Estimates for ideal, clean interfaces

* Pm-3m NdCd(110) on P21/c LaTaO4(100): surrogate r²SCAN+rVV10 (remark: this method failed a lab check: work of separation) work of separation W_sep 1.56 J m-2
* Zr₃Te (100)/CaZrO₃ (010): surrogate r²SCAN+rVV10 (remark: this method failed a lab check: work of separation) work of separation W_sep 2.26 J m-2
* BaPd (010)/CaCd₂Sb₂ (101̄1): surrogate r²SCAN+rVV10 (remark: this method failed a lab check: work of separation) work of separation W_sep 0.96 J m-2
* Pnma Pt3Ge2(001) on Pnma TiSi(001): surrogate r²SCAN+rVV10 work of separation W_sep 2.49 J m-2
* Pb (111)/NdMg₂ (111): surrogate r²SCAN+rVV10 work of separation W_sep 1.58 J m-2
* CaGa₂As₂ (101̄4)/AlGaN₂ (010) [wurtzite (10-10)]: surrogate r²SCAN+rVV10 work of separation W_sep 1.09 J m-2
* Pm-3m HoHg(100) on Fm-3m LaMg3(110): surrogate r²SCAN+rVV10 work of separation W_sep 2.06 J m-2
* AgMg (110)/caesium chloride-type RuSi (110) interface: surrogate r²SCAN+rVV10 (remark: this method has passed no lab check, and failed one on pairs that react) work of separation W_sep 2.53 J m-2
* Nb₅Te₄ (100)/SiTe₂ (101̄0): surrogate r²SCAN+rVV10 work of separation W_sep 0.74 J m-2
* Pm-3m CoGa(111) on P63/mmc Zr2InN(0001): surrogate r²SCAN+rVV10 work of separation W_sep 4.66 J m-2
* F-43m BP(100) on F-43m SiC(110): surrogate r²SCAN+rVV10 work of separation W_sep 3.78 J m-2
* Cu (111)/YAg (100): surrogate r²SCAN+rVV10 work of separation W_sep 2.98 J m-2
* Pb(001) on N-ended TaN(10−12) (tungsten carbide structure): surrogate r²SCAN+rVV10 (remark: this method has passed no lab check, and failed one on pairs that react) work of separation W_sep 0.89 J m-2
* TaB₂ (101̄1)/FePt (101): surrogate r²SCAN+rVV10 work of separation W_sep 3.28 J m-2
* Cr₂AlC (101̄0)/MoP (0001): surrogate r²SCAN+rVV10 work of separation W_sep 3.22 J m-2
* Fe₃Al (100)/InGaP₂ (001) [zincblende (100)]: surrogate r²SCAN+rVV10 (remark: this method failed a lab check: work of separation) work of separation W_sep 3.06 J m-2
* P42/mnm TaO2(100) on Imm2 Cu2SnTe3(121): surrogate r²SCAN+rVV10 work of separation W_sep 0.8 J m-2
* Cr (110)/Si₃N₄ (0001) (β-silicon nitride type) interface: surrogate r²SCAN+rVV10 (remark: this method failed its lab check) work of separation W_sep 3.29 J m-2
* GdSb (100)/Ni₃Sn₄ (001): surrogate r²SCAN+rVV10 work of separation W_sep 1.48 J m-2
* Rh (110)/BiOF (001): surrogate r²SCAN+rVV10 (remark: this method failed a lab check: work of separation) work of separation W_sep 1.01 J m-2
* NbB (001)/AlB₂ (101̄1): surrogate r²SCAN+rVV10 work of separation W_sep 3.42 J m-2
* Ni (001)/fluorite-type CeO₂ (110) interface: surrogate r²SCAN+rVV10 (remark: this method failed a lab check: a work of adhesion's change between two substrates) work of separation W_sep 1.93 J m-2
* I4/mcm Fe2B(001) on I222 Ag2BaSnS4(001): surrogate r²SCAN+rVV10 (remark: this method failed a lab check: work of separation) work of separation W_sep 2.08 J m-2
* Zr₂N₂S (0001)/MnTe (0001): surrogate r²SCAN+rVV10 work of separation W_sep 0.36 J m-2